Properties predicted by machine learning:

ML-r2SCAN+rVV10 predicts that Os(0001)/YVO$_{4}$(100) (remark: this method failed a lab check) has a work of separation W$_{sep}$ of 1.01 J/m2. ML-r2SCAN+rVV10 predicts that K3NiO2 (P42/mnm) has an electron effective mass m* of 9.5 m0. ML-r2SCAN gives Sc3PdS (Cmcm) an electron-phonon resistivity at 300 K of 86 μΩ cm. ML-r2SCAN+rVV10 gives Ge$_{2}$MgN$_{2}$P$_{2}$Zn (C2) a predicted energy gap of 1.77 eV. ML-r2SCAN with hybrid band edges predicts that the a-Y$_{2}$Zn$_{2}$O$_{5}$/InGaAs$_{2}$ insulator-semiconductor interface (remark: a learned potential made the glass; this method failed a lab check) has an electron injection barrier of 1.55 eV. ML-r2SCAN+rVV10 gives MgNiB4C4 (Cm) a predicted energy gap of 0.12 eV. ML-r2SCAN on a learned potential's paths gives copper diffusion via vacancies in Cu$_{2}$MgSe$_{4}$Si (P6$_{3}$mc) (ion charge: 1, path: the easiest) an E$_{mig}$ of 0.76 eV. ML-r2SCAN with HSE06 band edges gives a v$_\text{O}$ center in ordered Zr$_{0.75}$Ti$_{0.25}$O$_{2}$ (P$\bar{1}$) (in the growth that favours it most) (remark: further charges may be stable) a defect formation energy at mid-gap of -0.78 eV. ML-r2SCAN predicts that CrLuO$_{6}$Tm (Pc) has a G of 63 GPa. ML-r2SCAN+rVV10 with HSE06 band edges predicts that monolayer GaS on Hf(10-10) (remark: this method failed a lab check) has a Schottky barrier height for electrons of 1.76 eV. ML-r2SCAN with HSE06 band edges predicts that the Au$_{3}$In/InGaP$_{2}$(001) interface (remark: this method failed a lab check) has a Schottky barrier height for electrons of 1.05 eV. ML-r2SCAN+rVV10 with HSE06 band edges predicts that a Nb$_{3}$Si$_{2}$(110) contact to GaSb(110), coincidence cell 2 (remark: this method failed a lab check) has a Schottky barrier height for electrons of 0.48 eV.